According to ML-r2SCAN+rVV10, Rb and S on each other's sites in RbS (P-6m2) (charge: 0) has a defect formation energy E_form of a closely spaced antisite pair of 4.14 eV.
At the ML-r²SCAN level, Ge and Sn on each other's sites in SnGe (F-43m) (charge: 0) shows a defect formation energy E_form of a closely spaced antisite pair of 0.05 eV.
At the ML-r²SCAN level, Zr and Cu on each other's sites in CuZrO2 (R-3m) (charge: 0) shows a defect formation energy E_form of a closely spaced antisite pair of 4.06 eV.
According to ML-r²SCAN, the Hf–Th antisite pair in HfThN2 (P4/mmm) (charge: 0) has a defect formation energy E_form of a closely spaced antisite pair of -0.02 eV.
According to ML-r2SCAN+rVV10, the Cu–Ca antisite pair in Cu2CaSnTe3S (Cm) (charge: 0) has a defect formation energy E_form of a closely spaced antisite pair of 0.93 eV.
At the ML-r²SCAN level, the Ti–Sc antisite pair in Hf3Sc3Ti4Ga6 (R3) (charge: 0) shows a defect formation energy E_form of a closely spaced antisite pair of 0.05 eV.
At the ML-r2SCAN+U level, Ti and Cd on each other's sites in Cd2Ti3O8 (C2/m) (charge: 0) shows a defect formation energy E_form of a closely spaced antisite pair of 1.31 eV.
According to ML-r²SCAN, the Ta–Mo antisite pair in TaMoMn4 (P-3m1) (charge: 0) has a defect formation energy E_form of a closely spaced antisite pair of -0.09 eV.
At the ML-r²SCAN level, Sn and Hf on each other's sites in HfSnO4 (Cmmm) (charge: 0) shows a defect formation energy E_form of a closely spaced antisite pair of 0.06 eV.
At the ML-r²SCAN level, Mo and Lu on each other's sites in Lu2Mo3O12 (Pbcn) (charge: 0) shows a defect formation energy E_form of a closely spaced antisite pair of 4.74 eV.
At the ML-r²SCAN level, Sn and Y on each other's sites in Y3BiSnS7 (P63) (charge: 0) shows a defect formation energy E_form of a closely spaced antisite pair of 0.75 eV.
According to ML-r2SCAN+rVV10, the Ag–In antisite pair in AgIn2Se4 (Fd-3m) (charge: 0) has a defect formation energy E_form of a closely spaced antisite pair of 0.48 eV.
At the ML-r²SCAN level, the Sr–Si antisite pair in Sr3Si (P63/mmc) (charge: 0) shows a defect formation energy E_form of a closely spaced antisite pair of 2.98 eV.
According to ML-r²SCAN, the Hf–Si antisite pair in Hf15SiO32 (P-4m2) (charge: 0) has a defect formation energy E_form of a closely spaced antisite pair of 1.09 eV.
According to ML-r²SCAN, Se and Ru on each other's sites in Al2NiRu3SeS8 (P212121) (charge: 0) has a defect formation energy E_form of a closely spaced antisite pair of 3.92 eV.
According to ML-r2SCAN+U, the Cu–Cr antisite pair in Cu6CrO8 (C2/m) (charge: 0) has a defect formation energy E_form of a closely spaced antisite pair of 0.86 eV.
At the ML-r2SCAN+U level, B and V on each other's sites in V5O4(BO3)2 (P21212) (charge: 0) shows a defect formation energy E_form of a closely spaced antisite pair of 2.85 eV.
At the ML-r²SCAN level, the Al–In antisite pair in ordered In0.5Al0.5P (P-4m2) (charge: 0) shows a defect formation energy E_form of a closely spaced antisite pair of -0.08 eV.
According to ML-r²SCAN, the Sn–Ca antisite pair in Ca4SnAs4 (Cc) (charge: 0) has a defect formation energy E_form of a closely spaced antisite pair of 2.01 eV.
According to ML-r²SCAN, Na and Rh on each other's sites in NaRhO2 (R-3m) (charge: 0) has a defect formation energy E_form of a closely spaced antisite pair of 2.76 eV.
At the ML-r²SCAN level, Rh and As on each other's sites in RhAs (P63/mmc) (charge: 0) shows a defect formation energy E_form of a closely spaced antisite pair of 3.33 eV.
At the ML-r2SCAN+rVV10 level, the Ge–Al antisite pair in Al2GeS (I-42d) (charge: 0) shows a defect formation energy E_form of a closely spaced antisite pair of 1.94 eV.
According to ML-r2SCAN+rVV10, the Cl–B antisite pair in C2H6ClTiB7 (P21/c) (charge: 0) has a defect formation energy E_form of a closely spaced antisite pair of 3.65 eV.
At the ML-r2SCAN+rVV10 level, the F–O antisite pair in FePO3F (P21/c) (charge: 0) shows a defect formation energy E_form of a closely spaced antisite pair of 1.31 eV.